Estimates, from a fitted model

ML-estimated electronic dielectric constant:
Li$_2$SmTi$_2$Nb$_3$O$_{14}$ 4.83
Ti(WO$_3$)$_2$ 8.1
P2PbS6 6.3
Al$_2$WOF$_{10}$ 2.13
Er$_{0.98}$Yb$_{0.02}$VO$_4$ [I4$_1$/a] 4.51
Cs$_4$Cr$_8$SiS$_{16}$ 6.3
praseodymium orthotantalate 4.56
Ba$_{0.03}$Ca$_{0.97}$Ti$_4$Cu$_3$O$_{12}$ 6.5